Machine-learning estimates, not calculations

compound & theory & remark & result \\
\hline
orthorhombic Ag2SeO4(011) with a monoclinic Nb2Se(100) overlayer & ML-estimated r2SCAN+rVV10 & this method failed a lab check: work of separation & ideal work of separation (W_sep) 1.8 J/m^2 \\
Tl(0001) on NbO(110) (niobium monoxide structure) & ML-estimated r2SCAN+rVV10 & this method has passed no lab check, and failed one on pairs that react & separation work 1.69 J/m^2 \\
triclinic HfZrO4(001) [baddeleyite (001)] with an orthorhombic Ni2Ge(100) overlayer & ML-estimated r2SCAN+rVV10 & this method failed a lab check: work of separation & ideal work of separation (W_sep) 1.43 J/m^2 \\
tetragonal La2BiO2(101) with an orthorhombic Y4C5(010) overlayer & ML-estimated r2SCAN+rVV10 & - & ideal work of separation (W_sep) 1.6 J/m^2 \\
orthorhombic Rb2Se3(110) with a tetragonal TeO2(110) overlayer & ML-estimated r2SCAN+rVV10 & - & ideal work of separation (W_sep) 0.73 J/m^2 \\
cubic HfW2(111) with a hexagonal Pm(0001) overlayer & ML-estimated r2SCAN+rVV10 & - & ideal work of separation (W_sep) 3.6 J/m^2 \\
hexagonal Dy(10-10) with a cubic Na(100) overlayer & ML-estimated r2SCAN+rVV10 & - & ideal work of separation (W_sep) 0.84 J/m^2 \\
cubic ZnSe(100) with a cubic LaPt2(110) overlayer & ML-estimated r2SCAN+rVV10 & this method failed a lab check: work of separation & ideal work of separation (W_sep) 1.49 J/m^2 \\
I-42d CuGaS2(110) on R3m KNO3(11-20) & ML-estimated r2SCAN+rVV10 & - & ideal work of separation (W_sep) 0.35 J/m^2 \\
cubic MgS(100) with a cubic GeTe(100) overlayer & ML-estimated r2SCAN+rVV10 & - & ideal work of separation (W_sep) 0.29 J/m^2 \\
P63/mcm Y5Ge3(0001) on P6/mmm YCo5(0001) & ML-estimated r2SCAN+rVV10 & - & ideal work of separation (W_sep) 3.78 J/m^2 \\
cubic Cu(110) with a cubic NdSe(100) overlayer & ML-estimated r2SCAN+rVV10 & - & ideal work of separation (W_sep) 1.74 J/m^2 \\
hexagonal Ti3Al(10-10) with an orthorhombic Ni2Ge(100) overlayer & ML-estimated r2SCAN+rVV10 & - & ideal work of separation (W_sep) 3.8 J/m^2 \\
orthorhombic InPO4(011) with a tetragonal Cu2ZnSnS4(100) overlayer & ML-estimated r2SCAN+rVV10 & - & ideal work of separation (W_sep) 1.13 J/m^2 \\
SnSe(100) [Pnma] with a tetragonal FePt(001) overlayer & ML-estimated r2SCAN+rVV10 & this method failed a lab check: work of separation & ideal work of separation (W_sep) 2 J/m^2 \\
cubic MgPd(110) with a cubic LaSb(100) overlayer & ML-estimated r2SCAN+rVV10 & - & ideal work of separation (W_sep) 1.42 J/m^2 \\
I4/mmm Ca4P2O(001) on Pnma Sr3SiO(010) & ML-estimated r2SCAN+rVV10 & - & ideal work of separation (W_sep) 0.9 J/m^2 \\
cubic TbN(100) with a hexagonal Hf2S(0001) overlayer & ML-estimated r2SCAN+rVV10 & this method failed a lab check: work of separation & ideal work of separation (W_sep) 3.18 J/m^2 \\
R-3m LiPb(11-20) on P-6m2 TaN(10-10) & ML-estimated r2SCAN+rVV10 & - & ideal work of separation (W_sep) 1.22 J/m^2 \\
hexagonal ZnO(10-10) with a cubic TbMg(111) overlayer & ML-estimated r2SCAN+rVV10 & this method failed a lab check: work of separation & ideal work of separation (W_sep) 2.66 J/m^2 \\
Fd-3m HfMo2(110) on I4/mcm Mo2B(101) & ML-estimated r2SCAN+rVV10 & - & ideal work of separation (W_sep) 6.01 J/m^2 \\
orthorhombic IrGe(011) with an orthorhombic Co2Si(100) overlayer & ML-estimated r2SCAN+rVV10 & - & ideal work of separation (W_sep) 3.56 J/m^2 \\
P21/m ZrTe3(001) on Pm-3m ScPt(110) & ML-estimated r2SCAN+rVV10 & - & ideal work of separation (W_sep) 1.25 J/m^2 \\
Im-3m Ta(100) on Pm-3m FeNi3(100) & ML-estimated r2SCAN+rVV10 & - & ideal work of separation (W_sep) 4.72 J/m^2 \\
cubic NaCl(100) with a cubic TmNiSb(100) overlayer & ML-estimated r2SCAN+rVV10 & - & ideal work of separation (W_sep) 0.53 J/m^2 \\
Fd-3m La2Zr2O7(110) on Fm-3m LiBr(110) & ML-estimated r2SCAN+rVV10 & - & ideal work of separation (W_sep) 0.62 J/m^2 \\
orthorhombic SiS2(100) with a cubic Ni(100) overlayer & ML-estimated r2SCAN+rVV10 & this method failed a lab check: work of separation & ideal work of separation (W_sep) 1.81 J/m^2 \\
trigonal La2O2S(0001) with a cubic TiN(100) overlayer & ML-estimated r2SCAN+rVV10 & this method failed a lab check: work of separation & ideal work of separation (W_sep) 0.88 J/m^2 \\
Fm-3m VH2(111) on R-3c InF3(01-12) & ML-estimated r2SCAN+rVV10 & this method failed a lab check: work of separation & ideal work of separation (W_sep) 1.44 J/m^2 \\
Y(0001) coating on TaC(001) & ML-estimated r2SCAN+rVV10 & this method has passed no lab check, and failed one on pairs that react & separation work 2.91 J/m^2 \\
Be(0001) on ZrSiO4(100) (zircon structure) & ML-estimated r2SCAN+rVV10 & this method failed a lab check: a work of adhesion's change between two substrates & separation work 0.82 J/m^2 \\
rhombohedral TlBiS2(0001) with an orthorhombic Pd2B(110) overlayer & ML-estimated r2SCAN+rVV10 & this method failed a lab check: work of separation & ideal work of separation (W_sep) 0.97 J/m^2 \\